indium triphosphide/InAlAs2 (001) by ML-DFT-r2SCAN → interfacial energy per unit area (γ_int) 0.75 J/m2
ZrNi2Ga/In2AsP (001) by ML-DFT-r2SCAN → interfacial energy per unit area (γ_int) 0.03 J/m2